formula, space group, case, method, remark, result
"Ge–Si–Sb–S glass (55 at.% Ge, 20 at.% Si, 12 at.% Sb and 13 at.% S)", -, -, an ML model of a learned potential, -, ρ 4.44 g cm⁻³
Al3H10N2SbZn, Pbcm, -, ML-r²SCAN+rVV10, -, predicted band gap 3.11 eV
Ba(110) on ZrN(001) (rock salt type), -, -, ML-r²SCAN+rVV10, this method failed a lab check, work of separation W_sep 1.00 J/m^2
β-tungsten, -, isolated Ir solute atom, ML-r2SCAN, -, heat of solution with respect to the pure elemental solute -0.27 eV
(102) InZn2AgS4 surface, I-42m, -, ML-r2SCAN, -, ionization energy 6.03 eV
PbCo2H3P3O9, Cm, -, ML-r²SCAN+U, -, conduction-band effective mass 29 m₀
(100) Sn4Ag3Co8Ga6Hf2 surface, P-42_1m, -, ML-r2SCAN, -, vacuum work function 4.47 eV
MgCd2In7Si28As9, P4mm, (001) surface, ML-r2SCAN, -, ionization energy 4.25 eV